ML estimates for real and hypothetical materials.

Calculations on La$_\text{Ca}$ in Zr$_2$HfCa$_3$N$_6$ in C2/m with ML-HSE06 (remark: further charges may be stable) yield a transition level above valence band (+1/0) of 1.35 eV.